According to ML-r2SCAN+rVV10, tetragonal Ba2TiSi2O8(100)/hexagonal CdSe(10-10) (remark: this method failed a lab check) has a work of separation W_sep of 0.63 J m⁻².
At the ML model of the study of a defect (r2SCAN+rVV10, against HSE06's band edges) level, the point defect B_Si in ordered CdSn0.5Si0.5As2 (I-4) (remark: further charges may be stable) shows a defect formation energy at mid-gap under the most favorable growth conditions of 1.32 eV.
At the ML-r2SCAN+rVV10 level, tetragonal CdGeAs2(101)/tetragonal Ba2SnO4(001) (remark: this method failed a lab check) shows a work of separation W_sep of 0.49 J m⁻².
According to ML-r²SCAN, amorphous Ge21Te34Se22S23 (remark: a learned potential made the glass) has a static dielectric constant ε_0 of 12.7.
According to ML-r2SCAN+rVV10, PtS2 monolayer/Cu(111) has a rigid work of separation of 1.34 J m⁻².
According to ML-r2SCAN+rVV10 on a learned potential's paths, O vacancy migration in OPb (P4/nmm) (path: the easiest) has an activation barrier for hopping of 0.47 eV.
According to ML-r2SCAN+rVV10, MoSi2N4 monolayer/NiTe2 has a rigid work of separation of 0.29 J m⁻².
According to ML-r2SCAN+rVV10, PbI2 monolayer/Au(100) has a rigid work of separation of 0.44 J m⁻².
At the ML-HSE06 level, MnO6Sr2W (P21/c) shows a high-frequency dielectric constant of 4.27.
At the ML-r2SCAN+rVV10 level, Sr2PuBr6 (C2/m) shows an effective mass (holes) of 8.8 m0.
According to an ML model of a learned potential, a-Si0.82Ta0.18O1.32N0.51 has a mass density of 3.53 g/cc.
According to ML-r²SCAN, S4SiSr2 (P21) has a bulk modulus B_0 of 37.4 GPa.